Machine-learning estimates, not calculations

Fm-3m Cu(110) on Pnma Sr2Ge(100) by ML-predicted r2SCAN+rVV10 (remark: this method failed a lab check: work of separation) -> work of separation 1.72 J/m^2
hexagonal HfB2(10-11)/cubic SrTe(100) interface by ML-predicted r2SCAN+rVV10 (remark: this method failed a lab check: work of separation) -> work of separation 0.95 J/m^2
ε-GaSe(0001)/trigonal Er2O2Se(01-11) interface by ML-predicted r2SCAN+rVV10 -> work of separation 0.3 J/m^2
cubic NbC(100)/hexagonal WC(10-10) interface by ML-predicted r2SCAN+rVV10 -> work of separation 2.65 J/m^2